## CsScUSe5 [Cmcm]
ML-r2SCAN+rVV10 results
me*: 7.6 m_e

## Au(110) contact to antimonene monolayer
ML-r2SCAN+rVV10 with HSE06 band edges results
remark: this method failed a lab check
n-type Schottky barrier height: 0.73 eV

## Al8 Ir1 La2 [P4/mmm], (212)-oriented surface
ML-DFT (r2SCAN) results
surface energy γ: 1.15 J m⁻²

## Au1 Li1 Se1 [Fddd], (311)-oriented surface, from the bulk band edges
ML-DFT (r2SCAN) results
valence band maximum below the vacuum level: 5.41 eV

## Fe(110) on HfO2(−111) (baddeleyite structure)
ML-r2SCAN+rVV10 results
remark: this method failed a lab check
work of separation (WoS): 1.70 J m⁻²

## P63/mmc Ti(10-10) on Pnma BiF3(100), fit 2
ML-r2SCAN+rVV10 with HSE06 band edges results
remark: this method failed a lab check
n-type Schottky barrier height: 1.61 eV

## Cm ScAl3N4(010) [wurtzite (11-20)] on P-1 CaGe2O5(100)
ML-r2SCAN+rVV10 results
remark: this method failed a lab check
work of interfacial separation: 1.90 J m⁻²

## Al6 Ca5 Ga4 O20 [P-1]
ML-DFT (r2SCAN) results
bulk elastic modulus: 113 GPa

## Ni5 V4 [I4/mmm], (001)-oriented surface
ML-DFT (r2SCAN) results
surface energy γ: 2.60 J m⁻²

## RbAuBr3 [C2/m]
ML-hybrid DFT (HSE06) results
estimated bandgap: 0.91 eV

## Li6 Sc7 [R-3m], (0001)-oriented surface
ML-RPBE results
RPBE adsorption energy of H: -0.83 eV

## Cl7 Te1 Zr3 [P-3m1]
ML-r2SCAN+rVV10 results
me*: 4.3 m_e

## Ge3 N4 [Fd-3m]
ML-DFT (r2SCAN) results
remark: without LO-TO splitting
highest Γ-point phonon frequency: 832 cm⁻¹

## B3 Mn1 Mo1 [Cmcm]
ML-DFT (r2SCAN) results
plasma frequency: 3.93 eV

## Zr2Pt3 [Fdd2]
ML-DFT (r2SCAN) results
estimated bandgap: 0.00 eV

## KAlHg3Te4S [C2/c]
ML-r2SCAN+D4 results
shear modulus: 10.1 GPa

## PtPb₄ on top of GaN(10-10)
ML-r2SCAN with HSE06 band edges results
remark: this method failed a lab check
n-type Schottky barrier height: 1.28 eV

## Mg3 Pt2 Y1 [Pmc2₁], (110)-oriented surface
ML-DFT (r2SCAN) results
vacuum work function: 3.47 eV

## Co1 F6 Ra2 [I4/mmm], (114)-oriented surface, from the bulk band edges
ML-r2SCAN+U results
valence band maximum below the vacuum level: 6.02 eV

## Sb [R-3m]
ML-r2SCAN+rVV10 results
remark: without LO-TO splitting
highest Γ-point phonon frequency: 159 cm⁻¹

## Ca1 Mg4 Sn2 [R-3m]
ML-DFT (r2SCAN) results
resistivity ρ at 300 K: 32.1 uOhm cm

## Ir2 Pd1 Sn4 [R-3m]
ML-DFT (r2SCAN) results
plasma frequency: 5.53 eV

## O7 Ru1 Sn1 Ti1 [F-43m]
ML-r2SCAN+rVV10 results
formation energy: -1.76 eV/atom

## WNi₄ on top of AlAs(001)
ML-DFT (r2SCAN) results
interface energy per unit area: 0.92 J m⁻²

## Na(110) coating on V-terminated A15-structured V₃Si(001)
ML-r2SCAN+rVV10 results
remark: this method failed a lab check
work of separation (WoS): 1.31 J m⁻²

## Au4 Ru3 V9 [P4mm]
ML-DFT (r2SCAN) results
shear modulus: 70 GPa

## CaBr2 [P-3m1], (10-10) surface, from the bulk band edges
ML-hybrid DFT (HSE06) results
valence band maximum below the vacuum level: 8.03 eV

## TaC(100) contact to PtS₂ monolayer
ML-r2SCAN+rVV10 results
unrelaxed W_sep: 1.27 J m⁻²

## rhombohedral La₂GeI₂(0001)/rhombohedral KNdTe₂(10-14) interface
ML-r2SCAN+rVV10 with HSE06 band edges results
remark: 4f levels left out
ΔEv (film relative to the substrate): -0.47 eV

## monoclinic TaAs₂(20-1)/tetragonal CuAlS₂(101)
ML-r2SCAN+rVV10 with HSE06 band edges results
remark: this method failed a lab check
n-type Schottky barrier height: 1.84 eV

## Be2 O7 V2 [C2/c], O self-interstitial
ML-hybrid DFT (HSE06) results
remark: further charges may be stable
ε(0/+1) − Ev: 1.67 eV

## Br3 O1 Pu2 [C2/m]
ML-r2SCAN+rVV10 results
estimated bandgap: 0.00 eV